Estimated by a model fitted to DFT

estimated DFT-HSE06 predicts that Mn on C's site next to interstitial F in 4H-SiC (space group P63mc) (remark: shallow levels aren't counted) has a trap level Et − Ev (2+/+) of 0.88 eV.
ML-DFT-HSE06 predicts that the Si_O–Fe_Hf complex in HfO2 (space group Pca21) has an Eb (Fe_Hf[-] + Si_O[+] ⇌ (Fe_Hf–Si_O)[0], positive if bound) of 2.1 eV.